Neural-network predictions for possibly hypothetical materials (not simulated directly).

According to ML-DFT (r2SCAN), BaAl4S7 (No. 31) has a largest longitudinal e of 0.33 C/m².
At the ML-r2SCAN+rVV10 and r2SCAN level, CaLa2Te4 (No. 118) shows a largest longitudinal e of 0.28 C/m².
At the ML-DFT (r2SCAN) level, Cd2GeSiP4 (No. 82) shows a largest longitudinal e of 0.10 C/m².
At the ML-DFT (r2SCAN) level, SrMgO2 (P3121) shows a largest longitudinal e of 0.91 C/m².
At the ML-r2SCAN+rVV10 and r2SCAN level, Sr2MgBiAs (No. 36) shows a largest longitudinal e of 0.42 C/m².
At the ML-DFT (r2SCAN) level, Cu4SnAs10 (No. 160) shows a largest longitudinal e of 0.27 C/m².
According to ML-DFT (r2SCAN), Ag2HgSiS4 (No. 121) has a largest longitudinal e of 0.48 C/m².
According to ML-DFT (r2SCAN), Zn2GeSiP4 (No. 82) has a largest longitudinal e of 0.08 C/m².
At the ML-PBEsol+U level, W3MoN6 (No. 146) shows a largest longitudinal e of 0.48 C/m².
At the ML-r2SCAN+U and HSE06 level, ZnMnTi2O6 (R3) shows a largest longitudinal e of 0.56 C/m².
At the ML-DFT (r2SCAN) level, BaMgTiTe4 (No. 1) shows a largest longitudinal e of 0.40 C/m².
At the ML-r2SCAN+rVV10 and r2SCAN level, Cd2Sn2AsSb3 (No. 5) shows a largest longitudinal e of 0.08 C/m².